Properties predicted by machine learning for possibly hypothetical materials (not simulated directly)

* cubic Ca3La2Y5Lu5Sn5 in F-43m: ML-DFT-r2SCAN elastic anisotropy (universal index) 0.171